According to an ML model of the study of a defect (r2SCAN+rVV10, against HSE06's band edges), Hf_Al in cubic ordered In0.25Al0.75Sb [P-43m] (remark: further charges may be stable) has a defect formation energy E_f (EF at midgap, most favorable chemical potentials) of 2.0 eV.

According to ML-r2SCAN+rVV10 with HSE06 band edges, As_Ga in cubic GaB26As27 [F-43m] (in the growth that favours it most) (remark: further charges may be stable) has a defect formation energy at mid-gap of 2.4 eV.

At the ML model of the study of a defect (r2SCAN, against HSE06's band edges, with one trapped carrier's self-interaction removed) level, In on V's site in InVO4 [C2/c] (remark: further charges may be stable) shows a defect formation energy E_f (EF at midgap, most favorable chemical potentials) of 3.5 eV.

According to ML-r2SCAN+rVV10 with HSE06 band edges, Be_i in tetragonal Li2BeGeSe4 [I-4] (in the growth that favours it most) (remark: further charges may be stable) has a defect formation energy at mid-gap of 2.3 eV.

According to ML-r2SCAN with HSE06 band edges, B_Ge in tetragonal Ag2BeGeS4 [I-4] (in the growth that favours it most) (remark: further charges may be stable) has a defect formation energy at mid-gap of 0.3 eV.

According to ML-r2SCAN+rVV10 with HSE06 band edges, Sr_Ag in rhombohedral Na3Ag3As2 [R-3] (in the growth that favours it most) (remark: further charges may be stable) has a defect formation energy at mid-gap of 2.0 eV.

According to ML-r2SCAN with HSE06 band edges, interstitial Li in Sr6CaZr(BO3)6 [R-3] (in the growth that favours it most) (remark: further charges may be stable) has a defect formation energy at mid-gap of 0.0 eV.

According to an ML model of the study of a defect (r2SCAN+rVV10, against HSE06's band edges, with one trapped carrier's self-interaction removed), Mn on Al's site in Al2Te2Se [Cc] (remark: further charges may be stable) has a defect formation energy E_f (EF at midgap, most favorable chemical potentials) of 0.1 eV.

At the ML-r2SCAN+rVV10 with HSE06 band edges level, v_Cs in orthorhombic CsZnIn11As4P8 [Pbcm] (in the growth that favours it most) (remark: further charges may be stable) shows a defect formation energy at mid-gap of 0.8 eV.

According to ML-r2SCAN with HSE06 band edges, Li_Sr in tetragonal Sr2ScSbO6 [I4/m] (in the growth that favours it most) (remark: further charges may be stable) has a defect formation energy at mid-gap of 0.4 eV.

At the ML-r2SCAN with HSE06 band edges level, Al_Mg in orthorhombic magnesium metaniobate [Pbcn] (in the growth that favours it most) (remark: further charges may be stable) shows a defect formation energy at mid-gap of -1.0 eV.

According to ML-r2SCAN with HSE06 band edges, Ti_Ca in triclinic Ca2TiO4 [P1] (in the growth that favours it most) (remark: further charges may be stable) has a defect formation energy at mid-gap of -2.2 eV.